Surrogate-model predictions

According to surrogate r2SCAN+rVV10, Imm2 Cu2GeTe3(101) on Pm-3m LaPb3(111) has a work of separation of 1.18 J/m².